ML-r²SCAN predicts that the magnesium iridium silicide MgIrSi (P-62m) has a predicted band gap of 0.00 eV.
ML-r²SCAN+rVV10 gives the rubidium bismuth telluride RbBiTe2 (R-3m) a predicted band gap of 1.40 eV.